Surrogate-model predictions

## HfZrO4 (hafnium zirconate) in #7, (La_Zr–Vac_Zr) defect complex, ordered alloy
ML-hybrid DFT (HSE06) results
remark: shallow levels aren't counted
trap level Et − Ev (-3/-5): 2.26 eV

## rhombohedral lanthanum aluminum oxide, (C_O–Li_La) defect complex
estimated hybrid DFT (HSE06) results
remark: shallow levels aren't counted
trap depth Ec − Et (+6/+4): 5.21 eV

## m-hafnium dioxide, (Vac_Hf–O_i) defect complex
surrogate hybrid DFT (HSE06) results
remark: shallow levels aren't counted
trap level Et − Ev (-2/-4): 2.47 eV

## MgO in Fm-3m, F on O's site next to P on O's site
ML-estimated hybrid DFT (HSE06) results
remark: shallow levels aren't counted
trap level Et − Ev (+4/+2): 0.77 eV

## CaF2 (calcium difluoride) in #225, (As_Ca–Cr_i) defect complex
ML-estimated hybrid DFT (HSE06) results
remark: shallow levels aren't counted
trap level Et − Ev (+2/+1): 4.54 eV

## anatase titanium(IV) oxide, Ti-vacancy-assisted migration of Ti-site Ni, -2 charge state
ML-estimated DFT (r2SCAN) results
migration barrier: 2.23 eV

## c-indium sesquioxide, (Vac_O–Co_i) defect complex
estimated hybrid DFT (HSE06) results
Eb (neutral pair from neutral constituents, energy released on pairing): 0.37 eV

## sphalerite (zinc(II) sulfide), (Na_Zn–N_i) defect complex
ML-hybrid DFT (HSE06) results
Eb (Na_Zn[-1] + N_i[+1] -> (Na_Zn-N_i)[0], energy released on pairing): 0.99 eV

## wurtzite aluminium nitride in #186, (Be_Al–Ni_i) defect complex
estimated hybrid DFT (HSE06) results
Eb (Be_Al[-1] + Ni_i[+2] -> (Be_Al-Ni_i)[+1], energy released on pairing): 2.18 eV

## 2H-tungsten(IV) selenide, (In_W–Re_W) defect complex
estimated hybrid DFT (HSE06) results
Eb (In_W[-2] + Re_W[+1] -> (In_W-Re_W)[-1], energy released on pairing): 0.83 eV

## wurtzite beryllium monoxide, (Mg_Be–Zn_Be) defect complex
ML-hybrid DFT (HSE06) results
remark: shallow levels aren't counted
trap level Et − Ev (0/-2): 8.21 eV

## BN in P63/mmc, Cr migration by the interstitial mechanism, hexagonal, charge 0
ML-predicted DFT (r2SCAN) results
migration barrier: 0.18 eV

## wurtzite zinc monoxide, Zn-vacancy-assisted migration of Zn-site In, -1 charge state
estimated hybrid DFT (HSE06) results
migration barrier: 1.26 eV

## α-quartz SiO2 in P3221, Hf on Si's site next to S on O's site
ML-hybrid DFT (HSE06) results
Eb (Hf_Si[0] + S_O[+2] + h⁺ -> (Hf_Si-S_O)[+3], energy released on pairing): 2.34 eV

## wurtzite GaN in P63mc, Cl on N's site next to In on Ga's site
estimated hybrid DFT (HSE06) results
remark: shallow levels aren't counted
trap level Et − Ev (+2/0): 2.89 eV

## α-aluminium oxide in #167, (Mo_Al–Mn_i) defect complex
ML-hybrid DFT (HSE06) results
remark: shallow levels aren't counted
trap level Et − Ev (0/-1): 6.16 eV

## TiSi2 in Fddd, Au migration by the vacancy mechanism, C54, on Si's site, paired with a vacancy of Si
ML-predicted DFT (r2SCAN) results
migration barrier: 1.25 eV

## SrTiO3 in I4/mcm, In migration by the interstitial mechanism, tetragonal, charge +1
ML-estimated DFT (r2SCAN) results
migration barrier: 1.04 eV

## 3C-carborundum, Ti interstitial migration, +2 charge state
estimated DFT (r2SCAN) results
migration barrier: 2.47 eV

## monoclinic gallia, (Mo_Ga–F_i) defect complex
estimated hybrid DFT (HSE06) results
Eb (Fermi energy at mid-gap, energy released on pairing): 1.11 eV

## cubic Sc2O3 in Ia-3, P on Sc's site next to Ti on Sc's site
estimated hybrid DFT (HSE06) results
Eb (P_Sc[0] + Ti_Sc[+1] -> (P_Sc-Ti_Sc)[+1], energy released on pairing): 0.52 eV

## elemental silicon-I, (Ge_Si–Na_Si) defect complex
estimated hybrid DFT (HSE06) results
Eb (Ge_Si[0] + Na_Si[+1] -> (Ge_Si-Na_Si)[+1], energy released on pairing): 0.28 eV

## zinc-blende GaAs in F-43m, C on As's site next to Re on Ga's site
ML-predicted hybrid DFT (HSE06) results
Eb (C_As[-1] + Re_Ga[0] -> (C_As-Re_Ga)[-1], energy released on pairing): -0.01 eV

## fcc aluminium, Al-vacancy-assisted migration of Al-site Ba
estimated DFT (r2SCAN) results
migration barrier: 1.65 eV

## zinc-blende aluminium arsenide, (Cl_As–Cu_Al) defect complex
ML-predicted hybrid DFT (HSE06) results
remark: shallow levels aren't counted
trap level Et − Ev (0/-1): 2.04 eV

## α-tin(II) oxide in #129, (F_O–Ta_Sn) defect complex
surrogate hybrid DFT (HSE06) results
Eb (F_O[+1] + Ta_Sn[+1] -> (F_O-Ta_Sn)[+2], energy released on pairing): -0.3 eV

## zinc-blende SiGe in F-43m, B on Ge's site next to O on Si's site, an ordered alloy
ML-hybrid DFT (HSE06) results
remark: shallow levels aren't counted
trap level Et − Ev (0/-1): 0.75 eV

## zinc-blende GaP in F-43m, Cl on P's site next to F on P's site
estimated hybrid DFT (HSE06) results
remark: shallow levels aren't counted
trap level Et − Ev (+1/0): 1.27 eV

## cubic diamond (carbon), (Ga_C–Ni_i) defect complex
ML-hybrid DFT (HSE06) results
remark: shallow levels aren't counted
trap level Et − Ev (+1/0): 0.91 eV

## Si2N2O in Cmc21, Ge on Si's site next to Y on Si's site
ML-estimated hybrid DFT (HSE06) results
Eb (Ge_Si[0] + Y_Si[-1] -> (Ge_Si-Y_Si)[-1], energy released on pairing): 0.07 eV

## monoclinic zirconium oxide, (Zn_Zr–Vac_O) defect complex
estimated hybrid DFT (HSE06) results
remark: shallow levels aren't counted
trap level Et − Ev (+2/0): 0.89 eV

## diamond-cubic germanium in #227, (O_i–O_i) defect complex
ML-estimated hybrid DFT (HSE06) results
Eb (neutral pair from neutral constituents, energy released on pairing): 0.6 eV